{"formula": "ZnCdTe₂(110)", "sg": "No. 122", "xc": "ML-r²SCAN+rVV10", "ionization energy [eV]": 5.5}
{"formula": "CoMn₂H₆(111)", "sg": "No. 225", "xc": "ML-r2SCAN", "work function [eV]": 4.1}
{"formula": "CuCa", "sg": "No. 221", "case": "calcium vacancy diffusion, path: the easiest", "xc": "ML-r²SCAN on a learned potential's paths", "migration barrier [eV]": 0.3}
{"formula": "Zn₀.₀₆₂₅Cd₀.₇₅Mg₀.₁₈₇₅S/Ge interface, (001) orientation, at the in-plane lattice constant of InAs", "xc": "ML-HSE06 + spin-orbit coupling", "remark": "this method failed a lab check", "electron barrier from the first layer into the second [eV]": -0.3}
{"formula": "monolayer arsenene/Pb (111) interface", "xc": "ML-r²SCAN+rVV10 with HSE06 band edges", "remark": "this method failed a lab check", "electron barrier [eV]": 0.6}
{"formula": "RbLi(NO3)2", "sg": "P-421m", "case": "(001) surface", "xc": "ML-r²SCAN+rVV10", "surface energy [J/m2]": 0.3}
{"formula": "TaPb₁₅Te₂₄(101̄)", "sg": "No. 1", "xc": "ML-r2SCAN", "surface energy [J/m2]": 0.2}
{"formula": "Mg7MnZn7O16", "sg": "Pmn21", "xc": "ML-r2SCAN", "hole mass [m_e]": 3}
{"formula": "ZnScY", "sg": "No. 62", "xc": "ML-r2SCAN", "bulk modulus [GPa]": 63}
{"formula": "double perovskite WCaSr₂O₆", "sg": "No. 14", "case": "lithium at the calcium position", "xc": "ML-HSE06", "remark": "further charges may be stable", "transition level above valence band (+1/0) [eV]": 1.0}
{"formula": "PbCO₃", "sg": "No. 62", "case": "nitrogen at the lead position, in the growth limit that most favours this defect", "xc": "ML-r²SCAN with HSE06 band edges", "remark": "further charges may be stable", "formation energy with Fermi level in mid gap [eV]": 2.8}
{"formula": "Ti3NbZn", "sg": "C2/m", "xc": "ML-r2SCAN", "plasma frequency [eV]": 2.4}
{"formula": "CoIr2", "sg": "P-3m1", "xc": "ML-r2SCAN", "plasma frequency [eV]": 7.1}
{"formula": "Nb₂Ba₂O₇", "sg": "No. 4", "xc": "ML-r²SCANh", "remark": "without LO-TO splitting", "highest zone-center phonon frequency [cm-1]": 875}
{"formula": "Ga₄Ca₁₀SrO₁₇", "sg": "No. 5", "xc": "ML-r2SCAN", "estimated band gap [eV]": 3.9}
{"formula": "Ta₃Ir gate on a-Al₂O₃", "xc": "ML-r2SCAN", "remark": "a learned potential made the glass", "unrelaxed work of separation [J/m²]": 3.0}
{"formula": "BaTi₀.₇₅Ge₀.₂₅O₃/Sr₀.₅Ca₀.₅TiO₃ interface, (001) orientation, at the in-plane lattice constant of NdGaO₃", "xc": "an ML model of a dielectric-dependent hybrid + spin-orbit coupling", "remark": "this method failed a lab check", "hole barrier from the first layer into the second [eV]": 0.0}
{"formula": "AlSc₂B₆", "sg": "No. 12", "xc": "ML-r2SCAN", "plasma frequency [eV]": 4.0}
{"formula": "TaGe₂/GaN (0001) Schottky junction", "xc": "ML-r²SCAN with HSE06 band edges", "remark": "this method failed a lab check", "electron barrier [eV]": 1.2}
{"formula": "Ti₃SiC₂/ZnTe (110) Schottky junction", "xc": "ML-r²SCAN with HSE06 band edges", "remark": "this method failed a lab check", "electron barrier [eV]": 0.9}
{"formula": "Mg₃S₂O₁₂Se(130)", "sg": "No. 62", "xc": "ML-r2SCAN", "surface energy [J/m2]": 0.6}
{"formula": "InScN₂(100)", "sg": "No. 33", "xc": "ML-r2SCAN", "ionization energy [eV]": 4.5}
{"formula": "Pnma GeSe (100)/Fm3̄m Au (111)", "xc": "ML-r²SCAN+rVV10", "remark": "this method failed a lab check", "work of separation [J/m²]": 0.9}
{"formula": "Mn4Cu3Ca", "sg": "Pmmm", "case": "(100) surface", "xc": "ML-r2SCAN", "surface energy [J/m2]": 1.3}
{"formula": "Co₃In", "sg": "No. 194", "xc": "ML-r2SCAN", "bulk modulus [GPa]": 134}
{"formula": "CaNb2O6", "sg": "Pbcn", "xc": "ML-r2SCAN", "electronic permittivity by r2SCAN": 4.3}
{"formula": "YLu2Mn3Cr3O12", "sg": "Imma", "case": "at 300 K", "xc": "ML-r²SCAN+U", "isotopically pure lattice thermal conductivity [W/(m K)]": 4}
{"formula": "AuRu₂Zr₃", "sg": "No. 123", "xc": "ML-r²SCAN, quasi-harmonic to first order", "mean linear thermal expansion at 300 K by r2SCAN [10⁻⁶/K]": 8}
{"formula": "amorphous Ta33Si28Au22Nb17 oxide", "xc": "ML-r²SCAN+rVV10", "remark": "a learned potential made the glass", "formation energy [eV/atom]": -2.7}
{"formula": "MoRhCoO₆", "sg": "No. 1", "xc": "ML-HSE06", "estimated band gap [eV]": 1.1}
{"formula": "RhLa₅Te₄", "sg": "No. 139", "xc": "ML-HSE06", "estimated band gap [eV]": 0.0}
{"formula": "a-Y₀.₇₃B₀.₁₄Si₀.₁₃O₀.₃₆₁N₀.₈₀₃", "xc": "ML-r²SCAN+rVV10", "remark": "a learned potential made the glass", "formation energy [eV/atom]": -2.2}